# ML estimates

According to ML-DFT-r2SCAN, the (130) surface of Ba₂ZnHfS₅ in Cmc2₁, No. 36 (from the bulk band edges) has an EA of 3.77 eV.
According to ML-DFT-r2SCAN, the (11-1) surface of Sr2Ge3O8 in C2/m (from the bulk band edges) has an EA of 2.80 eV.
At the ML-DFT-HSE06 level, the (100) surface of Na2MgBr4 in Pbam (from the bulk band edges) shows an EA of 2.47 eV.
According to ML-DFT-r2SCAN, the (001) surface of β-HfB₂O₅ (from the bulk band edges) has an EA of 2.90 eV.
At the ML-DFT-r2SCAN level, the (110) surface of ordered Ga₀.₅Al₀.₅As₀.₅P₀.₅ in I2₁2₁2₁, No. 24 (from the bulk band edges) shows an EA of 3.79 eV.
According to ML-DFT-r2SCAN, the (010) surface of Sn₂GeBrF₆ in P1, No. 1 (from the bulk band edges) has an EA of 3.14 eV.
At the ML-r2SCAN+rVV10 level, the (100) surface of Mg2Sn2Sb3P in C2 (from the bulk band edges) shows an EA of 4.18 eV.
According to ML-DFT-HSE06, the (010) surface of Ba₃Ga₃N₅ in P1̄, No. 2 (from the bulk band edges) has an EA of 0.17 eV.